Neural-network predictions for known or invented materials (not simulated directly):

C8H15NO2 (P4bm) by ML-r2SCAN+rVV10 => electron effective mass m* 3.8 m0
B<sub>3</sub>PH<sub>24</sub>C<sub>6</sub>S<sub>18</sub>N<sub>4</sub> (P-1, No. 2) by ML-r2SCAN+rVV10 => K<sub>0</sub> 13.4 GPa